Estimates from a network trained on simulations (not simulated directly)

Formula & Symmetry & Case & Theory & Remark & Result \\
\hline
monoclinic C10H7Br5O2 & Cc & Pb incorporated on the Br sublattice (PbBr), at the allowed chemical potentials that minimize its formation energy & ML-r²SCAN+rVV10 with HSE06 band edges & further charges may be stable & midgap formation energy 2.8 eV \\
Mg5Zn2CdTe5Se3 & I-42m & Zn vacancy, in the growth that favours it most & ML-r²SCAN+rVV10 with HSE06 band edges & further charges may be stable & midgap formation energy 1.3 eV \\
monoclinic CaZrPb2O7 & C2 & Ca-on-Zr antisite defect (CaZr), at the allowed chemical potentials that minimize its formation energy & ML-r²SCAN with HSE06 band edges & further charges may be stable & midgap formation energy 2.6 eV \\
orthorhombic Bi4O4Se3 & Amm2 & Pb incorporated on the Bi sublattice (PbBi) & an ML model of the study of a defect (r²SCAN, against HSE06's band edges) & further charges may be stable & defect formation enthalpy at mid-gap E_F under the growth conditions most favourable to the defect -0.1 eV \\
MgSiN2 & Pna21 & Si on Mg's site, in the growth that favours it most & ML-r²SCAN with HSE06 band edges & further charges may be stable & midgap formation energy 1.9 eV \\
orthorhombic SrGd2O4 & Pnma & interstitial Zn (Zn(i)), at the allowed chemical potentials that minimize its formation energy & ML-r²SCAN with HSE06 band edges & further charges may be stable & midgap formation energy 2.1 eV \\
tetragonal Ag2MgSnS4 & I-4 & Al incorporated on the Sn sublattice (AlSn), at the allowed chemical potentials that minimize its formation energy & ML-r²SCAN with HSE06 band edges & further charges may be stable & midgap formation energy 0.4 eV \\
tetragonal ordered Hg0.2Zn0.8S & I-4 & F incorporated on the S sublattice (FS) & an ML model of the study of a defect (r²SCAN+rVV10, against HSE06's band edges, with one trapped carrier's self-interaction removed) & further charges may be stable & defect formation enthalpy at mid-gap E_F under the growth conditions most favourable to the defect 1.0 eV \\
monoclinic Cd2(SO4)(OH)2 & C2/c & Na incorporated on the Cd sublattice (NaCd), at the allowed chemical potentials that minimize its formation energy & ML-r²SCAN with HSE06 band edges & further charges may be stable & midgap formation energy 0.9 eV \\
trigonal Ba6Zn9Se10S5 & P-3m1 & Zn-on-Ba antisite defect (ZnBa), at the allowed chemical potentials that minimize its formation energy & ML-r²SCAN+rVV10 with HSE06 band edges & further charges may be stable & midgap formation energy 1.2 eV \\
RbLiHfS3 & Cmcm & interstitial H & an ML model of the study of a defect (r²SCAN, against HSE06's band edges) & further charges may be stable & defect formation enthalpy at mid-gap E_F under the growth conditions most favourable to the defect 1.1 eV \\
rhombohedral ordered Cd0.5Zn0.5Te & R3m & Bi incorporated on the Te sublattice (BiTe), at the allowed chemical potentials that minimize its formation energy & ML-r²SCAN+rVV10 with HSE06 band edges & further charges may be stable & midgap formation energy 0.8 eV \\
monoclinic PZT 80/20 & Cm & Hg incorporated on the Pb sublattice (HgPb), at the allowed chemical potentials that minimize its formation energy & ML-r²SCAN with HSE06 band edges & further charges may be stable & midgap formation energy 0.6 eV \\
Be2GeSiAs4 & I-4 & Li on Be's site, in the growth that favours it most & ML-r²SCAN with HSE06 band edges & further charges may be stable & midgap formation energy 0.6 eV \\
PbS & Fm-3m & O on S's site, in the growth that favours it most & ML-r²SCAN+rVV10 with HSE06 band edges & further charges may be stable & midgap formation energy 0.8 eV \\
BaNb2O6 & P21/c & interstitial O, in the growth that favours it most & ML-r²SCAN with HSE06 band edges & further charges may be stable & midgap formation energy 2.1 eV \\
hexagonal W2MoSe6 & P-6m2 & O incorporated on the Se sublattice (OSe), at the allowed chemical potentials that minimize its formation energy & ML-r²SCAN+rVV10 with HSE06 band edges & further charges may be stable & midgap formation energy 0.6 eV \\
rhombohedral copper scandium oxide & R-3m & Mn incorporated on the Cu sublattice (MnCu), at the allowed chemical potentials that minimize its formation energy & ML-r²SCAN with HSE06 band edges & further charges may be stable & midgap formation energy 2.1 eV \\
Be7Si7B2As16 & P-4 & interstitial H & an ML model of the study of a defect (r²SCAN, against HSE06's band edges) & further charges may be stable & defect formation enthalpy at mid-gap E_F under the growth conditions most favourable to the defect 2.0 eV \\
tetragonal MgSnAs2 & I-42d & In incorporated on the Sn sublattice (InSn), at the allowed chemical potentials that minimize its formation energy & ML-r²SCAN+rVV10 with HSE06 band edges & further charges may be stable & midgap formation energy 0.5 eV \\
tetragonal AgHg2GaS4 & I4_1/amd & Ga-on-Hg antisite defect (GaHg), at the allowed chemical potentials that minimize its formation energy & ML-r²SCAN with HSE06 band edges & further charges may be stable & midgap formation energy -0.2 eV \\
monoclinic SnGe2O6 & C2/c & interstitial B (B(i)) & an ML model of the study of a defect (r²SCAN, against HSE06's band edges) & further charges may be stable & defect formation enthalpy at mid-gap E_F under the growth conditions most favourable to the defect 0.0 eV \\
Ra2YSbO6 & P21/c & N on O's site, in the growth that favours it most & ML-r²SCAN with HSE06 band edges & further charges may be stable & midgap formation energy 2.5 eV \\
orthorhombic silicon carbide & Aem2 & interstitial H (H(i)) & an ML model of the study of a defect (r²SCAN, against HSE06's band edges) & further charges may be stable & defect formation enthalpy at mid-gap E_F under the growth conditions most favourable to the defect 2.5 eV \\
monoclinic RhSbAs & P2_1/c & S incorporated on the As sublattice (SAs), at the allowed chemical potentials that minimize its formation energy & ML-r²SCAN with HSE06 band edges & further charges may be stable & midgap formation energy 0.4 eV \\
cubic AlInGa6Sb8 & I-43m & Mg incorporated on the Ga sublattice (MgGa), at the allowed chemical potentials that minimize its formation energy & ML-r²SCAN with HSE06 band edges & further charges may be stable & midgap formation energy 0.3 eV \\
trigonal BaSr2MgGe2O8 & P-3m1 & Mg vacancy (VMg), at the allowed chemical potentials that minimize its formation energy & ML-r²SCAN with HSE06 band edges & further charges may be stable & midgap formation energy 1.2 eV \\
columbite-type zinc metavanadate & - & interstitial H (H(i)), at the allowed chemical potentials that minimize its formation energy & ML-r²SCAN with HSE06 band edges & further charges may be stable & midgap formation energy -0.4 eV \\
WMo2O2S4 & P3m1 & O vacancy, in the growth that favours it most & ML-r²SCAN+rVV10 with HSE06 band edges & further charges may be stable & midgap formation energy 1.5 eV \\
hexagonal yttrium fluoride & P6_3/m & Cd incorporated on the Y sublattice (CdY), at the allowed chemical potentials that minimize its formation energy & ML-r²SCAN with HSE06 band edges & further charges may be stable & midgap formation energy -1.2 eV \\
tetragonal BeGa2O4 & P4_122 & Be self-interstitial (Be(i)), at the allowed chemical potentials that minimize its formation energy & ML-r²SCAN with HSE06 band edges & further charges may be stable & midgap formation energy 1.0 eV \\
orthorhombic ordered CdTe0.75Se0.25 & Pmm2 & N incorporated on the Se sublattice (NSe) & an ML model of the study of a defect (r²SCAN+rVV10, against HSE06's band edges) & further charges may be stable & defect formation enthalpy at mid-gap E_F under the growth conditions most favourable to the defect 2.7 eV \\